Q: What does ML-HSE06+SOC give for InAs/In0.5Ga0.5As on InP(001) (remark: this method failed a lab check)?
A: The band offset VBM(first layer) − VBM(second layer) is 0.14 eV.

Q: What does ML-HSE06+SOC give for the In$_{0.25}$Ga$_{0.75}$As$_{0.625}$P$_{0.375}$–MgTe$_{0.125}$S$_{0.875}$ heterointerface, strained to GaAs (110) (remark: this method failed a lab check)?
A: The band offset VBM(first layer) − VBM(second layer) is 1.52 eV.

Q: What does ML-HSE06+SOC give for the Ga$_{0.4375}$In$_{0.5625}$As–AlSb$_{0.625}$As$_{0.375}$ heterointerface, strained to InAs$_{0.25}$P$_{0.75}$ (001) (remark: this method failed a lab check)?
A: The band offset VBM(first layer) − VBM(second layer) is -0.05 eV.

Task: estimate the ML-HSE06+SOC result for Al0.6875Ga0.3125As0.375Sb0.625/In0.4375Al0.5625As on InP(001) (remark: this method failed a lab check).
Answer: band offset VBM(first layer) − VBM(second layer) 0.57 eV